amorphous Si74La15Al11 oxide
functional: ML-r2SCAN meta-GGA
remark: a learned potential made the glass
predicted electronic gap counting tail states: 4.45 eV

a-Si₀.₇₉Sr₀.₁₇Mg₀.₀₄O₁.₀₂₉N₀.₅₀₇
functional: ML-r2SCAN meta-GGA
remark: a learned potential made the glass
predicted electronic gap counting tail states: 3.45 eV

a-As₅₆Se₃₃S₁₁
functional: ML-r2SCAN+D3
remark: a learned potential made the glass
predicted band gap excluding tail states: 1.61 eV

amorphous Ge93La7 oxide
functional: ML-r2SCAN meta-GGA
remark: a learned potential made the glass
predicted electronic gap counting tail states: 3.65 eV

amorphous Y56Sb44 oxynitride with 5% N
functional: ML-r2SCAN meta-GGA
remark: a learned potential made the glass
predicted electronic gap counting tail states: 2.96 eV

a-Si₆₄As₃₆
functional: ML-HSE06 hybrid DFT
remark: a learned potential made the glass
predicted band gap excluding tail states: 2.01 eV

a-Si₀.₉₃Mg₀.₀₇O₁.₇₆₁N₀.₁₁₂
functional: ML-HSE06 hybrid DFT
remark: a learned potential made the glass
predicted electronic gap counting tail states: 5.32 eV

a-Ge₂₁As₁₆Te₂₆S₃₇
functional: ML-r2SCAN+D3
remark: a learned potential made the glass
predicted band gap excluding tail states: 1.45 eV